Surrogate-model predictions

crystal & space group & case & method & result \\
\hline
wurtzite GaN & - & Si_Ga substitution paired with a beryllium interstitial & ML-predicted HSE06 & binding energy evaluated at mid-gap -0.97 eV \\
4H-carborundum & - & vanadium substitutional on carbon paired with an antimony substitutional on silicon & ML-predicted HSE06 & binding energy Eb (positive = bound) for n-type limit, EF = Ec 1.13 eV \\
α-quartz GeO2 & P3121 & P at a site normally held by Ge and a single Na atom replacing Ge side by side & surrogate HSE06 & association energy for Na_Ge(-2) + P_Ge(+1) → Na_Ge–P_Ge(-1) 2.07 eV \\
B3 AlAs & - & complex of Li at an Al site and interstitial Mn & ML-HSE06 & Fermi-level-dependent binding energy at the valence band's top 1.29 eV \\
monoclinic HfO2 & - & one Li atom in an interstitial position with one Nb atom in place of a host Hf atom as its nearest neighbour & ML-HSE06 & binding energy for E_F pinned at mid-gap -0.09 eV \\
2H-WSe2 & P63/mmc & Li_W substitution beside a Ga atom occupying a W site & estimated HSE06 & binding energy (positive if they attract) (Ga_W(-2) + Li_W(-1) → Ga_W–Li_W(-3)) 0.26 eV \\
alpha-SnO & - & first-neighbour pair formed by the Ga_Sn substitutional defect and substitutional Mg on the Sn site & ML-HSE06 & binding energy with the Fermi level at the valence band's top 0.08 eV \\
α-quartz SiO2 & - & Be_Si-N_O pair & ML-estimated HSE06 & neutral binding energy 2.83 eV \\
wurtzite ZnO & P63mc & La_Zn substitution beside a Ba_Zn substitution & ML-estimated HSE06 & reaction energy gain for Ba_Zn(0) + La_Zn(+1) → Ba_Zn–La_Zn(+1) 0.05 eV \\
zinc-blende GaP & - & Cl on the P site paired with a Mg_Ga substitution & surrogate HSE06 & binding energy (positive if they attract) (between neutral defects) 2.57 eV \\
theta-Al2O3 & - & complex of the Se_O substitutional defect and a single Sc atom replacing Al at nearest-neighbour separation & estimated HSE06 & binding energy (positive if they attract) (Sc_Al(0) + Se_O(+1) → Sc_Al–Se_O(+1)) 0.2 eV \\
hexagonal BN & - & interstitial Ni beside Ta at a B site & surrogate HSE06 & association energy for Ta_B(-2) + Ni_i(0) → Ta_B–Ni_i(-2) 2.2 eV \\
diamond cubic Si & Fd-3m & Au on Si's site next to Sn on Si's site & estimated HSE06 & pair binding energy for a Fermi level at the conduction band's bottom 0.23 eV \\
tungstenite (WS2) & P63/mmc & one Ta atom in place of a host W atom adjacent to the Ta-on-W substitution & ML-estimated HSE06 & binding energy (positive if they attract) (Fermi level at mid-gap) -0.63 eV \\
β-Ga2O3 & C2/m & substitutional Ta on the Ga site next to one Li atom in an interstitial position & surrogate HSE06 & binding energy (positive if they attract) (Ta_Ga(+2) + Li_i(+1) → Ta_Ga–Li_i(+3)) -0.7 eV \\
2H-MoS2 & - & single Ge atom replacing Mo adjacent to the Sn_Mo substitutional defect & estimated HSE06 & binding energy, neutral complex from neutral partners 0.05 eV \\
fluorite CaF2 & - & complex of one K atom in an interstitial position and a single Cl interstitial at nearest-neighbour separation & estimated HSE06 & association energy for Cl_i(-1) + K_i(+1) → Cl_i–K_i(0) 0.85 eV \\
Hf0.5Zr0.5O2 in hafnia's polar orthorhombic form, with Hf and Zr in alternate (001) planes & - & As in place of one Hf atom paired with Si at a Zr site & ML-HSE06 & binding energy for E_F pinned at the conduction band's bottom -0.49 eV \\
rutile SnO2 & - & nearest-neighbour pair of P occupying one Sn site and Cl substituting for O & ML-predicted HSE06 & fixed-charge binding energy (q = +2) 0.02 eV \\
zinc-blende InP & - & Cd on In's site next to Ti on In's site & ML-predicted HSE06 & binding energy associated with Cd_In(-1) + Ti_In(+1) → Cd_In–Ti_In(0) 0.34 eV \\
rhombohedral LaAlO3 & - & substitutional Ga on the La sublattice paired with Lu in place of one La atom & ML-predicted HSE06 & binding energy of the 0 complex 0.08 eV \\
ceria (CeO2) & Fm-3m & Ag_Ce-Cl_O complex & estimated HSE06 & binding energy of the complex formed via Ag_Ce(0) + Cl_O(+3) → Ag_Ce–Cl_O(+3) 1.55 eV \\
c-In2O3 & - & complex of C substituting for O and a Cr atom at an interstitial site & surrogate HSE06 & Fermi-level-dependent binding energy at the host's own trapped hole's level -4.31 eV \\
wurtzite AlN & - & Zr substituting for Al in the first coordination shell of Mo on the Al sublattice & ML-predicted HSE06 & binding energy (positive if they attract) (Mo_Al(+2) + Zr_Al(+1) → Mo_Al–Zr_Al(+3)) -0.92 eV \\